Estimates, from a fitted model

Take the ML-estimated formation enthalpy of Ni2AgSe2 to be -0.11 eV atom⁻¹.
Take the ML-estimated formation enthalpy of ScH2I2Cl3 to be -1.20 eV atom⁻¹.
Take the ML-estimated formation enthalpy of Bi3BaBr11 to be -1.17 eV atom⁻¹.
Take the ML-estimated formation enthalpy of Co5.8Mo7.2 to be 0.00 eV atom⁻¹.
Take the ML-estimated formation enthalpy of Zr0.95Nb0.05Si2 to be -0.70 eV atom⁻¹.
Take the ML-estimated formation enthalpy of YSb2F11 to be -2.87 eV atom⁻¹.
Take the ML-estimated formation enthalpy of Eu3TaP3O to be -1.77 eV atom⁻¹.
Take the ML-estimated formation enthalpy of Ru3Ti to be -0.62 eV atom⁻¹.
Take the ML-estimated formation enthalpy of NbAl1.47Ni0.53 to be -0.55 eV atom⁻¹.